Estimated by a model fitted to DFT

- bcc Cs(110)/L12 NbIr3(100) junction: estimated r²SCAN+rVV10 work of separation 1.36 J/m²